Machine-learning estimates, not calculations

According to estimated HSE06 hybrid DFT, N on C's site next to Sn on Si's site in 3C-SiC (space group F-43m) has an E_bind for N(C)^1+ + Sn(Si)^0 ⇌ (N(C)–Sn(Si))^1+ (> 0 is attractive) of 0.1 eV.
According to estimated HSE06 hybrid DFT, W on Ti's site next to Zn on Ti's site in rutile TiO2 (space group P42/mnm) has an E_bind for W(Ti)^2+ + Zn(Ti)^0 ⇌ (W(Ti)–Zn(Ti))^2+ (> 0 is attractive) of 0.26 eV.
At the ML-estimated HSE06 hybrid DFT level, the complex formed by a Cu atom occupying a Ga lattice site and the H interstitial in Ga1 N1 shows an E_bind for Cu(Ga)^1- + H(i)^1+ ⇌ (Cu(Ga)–H(i))^0 (> 0 is attractive) of 1.49 eV.
At the estimated HSE06 hybrid DFT level, the complex formed by a S atom occupying an O lattice site and the Mn interstitial in rhombohedral LaAlO3 shows an E_bind for S(O)^2+ + Mn(i)^3+ ⇌ (S(O)–Mn(i))^5+ (> 0 is attractive) of -0.37 eV.
According to surrogate HSE06 hybrid DFT, the complex formed by a Li atom occupying an In lattice site and a Zn atom occupying an In lattice site in bixbyite In2O3 (space group Ia-3) has an E_bind for Li(In)^0 + Zn(In)^0 ⇌ (Li(In)–Zn(In))^0 (> 0 is attractive) of 1.39 eV.
At the ML-HSE06 hybrid DFT level, the complex formed by a Sn atom occupying a Si lattice site and the Co interstitial in N2 O1 Si2 (space group Cmc21) shows an E_bind for Sn(Si)^0 + Co(i)^1- ⇌ (Sn(Si)–Co(i))^1- (> 0 is attractive) of 2.58 eV.
At the ML-HSE06 hybrid DFT level, the complex formed by an Al atom occupying a La lattice site and a K atom occupying a La lattice site in hexagonal La2O3 shows an E_bind for Al(La)^0 + K(La)^0 ⇌ (Al(La)–K(La))^0 (> 0 is attractive) of 0.89 eV.
According to estimated HSE06 hybrid DFT, the complex formed by a Hf atom occupying a Sn lattice site and the N interstitial in rutile SnO2 (space group P42/mnm) has an E_bind for neutral defects (> 0 is attractive) of 0.44 eV.